Formula & Space group & Method & Birefringence at 589 nm \\
\hline
CuRhZrS4 & P4122 & ML-r2SCAN shifted to the HSE06 gap & 0.16 \\